Within ML-r²SCAN, orthorhombic Ge$_5$RuO$_{12}$ (Cmmm) (T/K = 300) is found to have a frequency at 50% cumulative lattice thermal conductivity of 112 1/cm.

Within ML-r2SCAN+rVV10, cubic Ba$_9$Mg$_3$Al$_9$Cu$_3$Ir$_2$ (Im$\bar{3}$m) is found to have a √⟨v_F²⟩ of 2.57 ×10⁵ m/s.

Within ML-r2SCAN+rVV10 with HSE06 band edges, F-43m ZnS(110) on R-3c Al2O3(01-12), fit 2 is found to have a conduction-band edge of the film above that of the substrate of -2.51 eV.

Within ML-r²SCAN, hexagonal Zr$_3$Os$_2$Ge$_3$ (P6$_3$/mcm) is found to have a modulus of elasticity of 220 GPa.

amorphous Ga$_{41}$S$_{59}$ (at.%) was studied in ML-r2SCAN+rVV10 (remark: a learned potential made the glass), where its average coordination number Z equals 3.3.

tetragonal SrYF$_5$ (P4/mmm) was studied in ML-r²SCAN, where its incompressibility K equals 97 GPa.

Within ML-HSE, RaTa2O6 (Pbam) is found to have a sub-bandgap reflectance of 0.119.

Within ML-r²SCAN, hexagonal Mn$_6$GaN$_5$ (P6$_3$/mcm) is found to have a vibrational free energy at 298 K of 29 meV atom⁻¹.

Within ML-r2SCAN+rVV10, Im$\bar{3}$m Fe (100) on Immm Na$_2$PtO$_2$ (011), coincidence cell 4 is found to have an interface dipole (ID) of 2.64 eV.

Ba2PtSi3O9 (R3) was studied in ML-r2SCAN shifted to the HSE06 gap, where its optical birefringence (λ → ∞) equals 0.028.

monoclinic MnAl$_2$Se$_2$S$_2$ (C2) was studied in ML-r²SCAN, where its bulk modulus divided by modulus of rigidity equals 1.89.

RbCuScS3 (P21/m) was studied in ML-r2SCAN+rVV10, where its reflectivity (633 nm) equals 14.2 %.

Within ML-r²SCAN, CsBa2Ag4B2Ir4 (P4/mmm) is found to have a dielectric loss factor ε″ at 633 nm wavelength of 12.7.

Sr2Li8Cd3P12 (P-3m1) was studied in ML-r²SCAN, where its C12 equals 30 GPa.

hexagonal Co$_5$VMo$_4$ (P6/mmm) was studied in ML-r²SCAN, where its C33 equals 432 GPa.

Within ML-r2SCAN with spin–orbit coupling, orthorhombic BaSrSnS$_3$ (Pnma) is found to have a coefficient α of the linear-in-k spin splitting in the conduction band of 0.0000 eV Å.